Predictions of a model fitted to DFT for real and hypothetical materials

rhombohedral Nb2Sc3Mg (R-3m) | ML-r2SCAN+rVV10 | estimated band gap: 0.0 eV
rhombohedral LaTaSn2 (R-3m) | ML-r²SCAN | estimated band gap: 0.0 eV